Neural-network predictions for real and hypothetical materials (not calculations)

Compound  Space group  System  Theory  Remark  Result
Al$_{x}$Ga$_{1-x}$As (x = 0.375)/In$_{x}$Al$_{1-x}$P (x = 0.375), coherently strained to (001)-oriented AlP$_{0.6875}$Sb$_{0.3125}$  -  -  ML-HSE06 + spin-orbit coupling  this method failed a lab check  valence band offset (Al$_{0.375}$Ga$_{0.625}$As relative to In$_{0.375}$Al$_{0.625}$P) 0.58 eV
thallium iodate (TlIO$_{3}$)  No. 31  -  ML-r²SCAN  without LO-TO splitting  maximum zone-center phonon frequency (no LO-TO splitting) 759 cm^-1
BaAu$_{2}$Zn$_{3}$  No. 12  (20$\bar{1}$) surface  ML-r²SCAN  -  work function φ 3.15 eV
ScYCoAlO6  P21  -  ML-r²SCAN  -  bulk modulus K 223 GPa
Zn$_{2}$ZrON$_{2}$  No. 186  -  ML-r²SCAN  -  ΔH$_{f}$ -1.30 eV per atom
SrGeTeO$_{6}$  No. 149  substitutional bromine on the tellurium site  ML-HSE  further charges may be stable  ε(+/0) − E$_{v}$ 2.00 eV
Co(0001) deposited on litharge-type SnO(001)  -  -  ML-r²SCAN+rVV10 with HSE06 band edges  -  n-SBH -0.29 eV
AlSb/GaAs$_{1-x}$Sb$_{x}$ (x = 0.4375), coherently strained to (001)-oriented GaSb  -  -  ML-HSE06 + spin-orbit coupling  this method failed a lab check  conduction band offset (GaAs$_{0.5625}$Sb$_{0.4375}$ relative to AlSb) -0.95 eV
CsGdMnTiO6  Pc  (001) surface  ML-r²SCAN  -  surface energy 0.26 J/m^2
scandium pyrosilicate (Sc$_{2}$Si$_{2}$O$_{7}$)  No. 227  substitutional magnesium on the scandium site  ML-r²SCAN with HSE06 band edges  further charges may be stable  ε(0/−) − E$_{v}$ 0.98 eV
amorphous Ge$_{11}$S$_{18}$Sb$_{25}$Se$_{46}$  -  -  ML-r²SCAN  a learned potential made the glass  static dielectric constant 15.8
Na$_{2}$Mn$_{3}$O$_{7}$  No. 2  -  ML-r²SCAN+U  -  electron band mass 3.9 m0